Estimates, from a fitted model

For each compound: ML-estimated fundamental gap [eV]; ML-estimated Young's modulus [GPa]; ML-estimated room-temperature thermal conductivity [W/(m K)]
Lu<sub>1.94</sub>Y<sub>0.06</sub>S<sub>3</sub>: 3.13 88 3.01
BaTl<sub>2</sub>S<sub>4</sub>: 2.00 33.0 0.64
Cd<sub>0.95</sub>Zn<sub>0.05</sub>Te<sub>2</sub>: 1.05 45.8 0.90
C1.4N0.6: 3.33 48.7 30.6
Na<sub>0.5</sub>Ge<sub>0.3</sub>Si<sub>0.7</sub>Pb<sub>1.75</sub>S<sub>4</sub>: 2.20 41.2 0.55
CsPbI<sub>2.23</sub>Br<sub>0.77</sub>: 1.95 17.5 0.233
Al<sub>0.1</sub>Ga<sub>0.9</sub>N (F-43m): 3.47 278 34.6
Br<sub>6</sub>Sn<sub>4</sub>Te: 2.28 24.9 0.473
Al2Mo(SrO2)6: 2.96 172 2.06
NaNb<sub>3</sub>(WO<sub>6</sub>)<sub>2</sub>: 1.74 183 2.48
NaInTe<sub>3</sub>O<sub>8</sub>: 4.01 58 1.31
AlAs<sub>0.61</sub>Sb<sub>0.39</sub>: 1.70 92 25.0
CoSi<sub>2</sub>S<sub>2</sub>N<sub>2</sub>: 2.56 109 9.0
CsTmHgTe3 (Cmcm): 1.72 31.1 0.498
Al<sub>0.98</sub>In<sub>0.02</sub>N: 5.78 313 52
BaGaSn<sub>2</sub>Se<sub>6</sub> (Pmc2<sub>1</sub>): 1.80 44.1 0.477
Na<sub>2</sub>HAsO<sub>4</sub>: 5.01 48.8 2.06
Co2SiSe3: 0.97 83 2.83
HoNSe: 1.14 118 4.74
BPb<sub>6</sub>S<sub>7</sub>Cl: 1.78 36.9 0.50
SiNa<sub>6</sub>SO<sub>8</sub>: 5.38 66 1.76
Sr2VRu3O9: 0.41 155 2.07
LaLi<sub>0.12</sub>Ag<sub>0.28</sub>Te<sub>2</sub>: 0.84 59 0.72
Li<sub>1.94</sub>Ag<sub>0.06</sub>ZnGe (F-43m): 1.15 87 13.2
Al<sub>0.9</sub>In<sub>0.1</sub>As<sub>0.559</sub>Sb<sub>0.441</sub>: 1.59 84 7.7
EuCu<sub>2</sub>GeTe<sub>3.2</sub>Se<sub>0.8</sub>: 1.13 48.3 1.06
RbNdSiS<sub>4</sub> (P2<sub>1</sub>): 3.56 37.8 0.98
Cs3SnSb2AsSe4: 1.39 21.7 0.360
CuSmSiS<sub>4</sub>: 2.71 75 1.04
Lu2HgSe4: 1.27 56 1.30
Sb<sub>2</sub>S<sub>2.95</sub>Te<sub>0.05</sub> (P2<sub>1</sub>/c): 1.66 36.7 1.08
LiNa<sub>0.6</sub>Cs<sub>1.4</sub>N<sub>3</sub>H<sub>6</sub>: 3.36 32.4 1.10